Estimates for ideal, clean interfaces

When I4/mcm Hf2Si(211) on C2/m Nb6C5(110) is calculated with ML-estimated r2SCAN+rVV10, the work of separation (WoS) is 4.18 J m-2.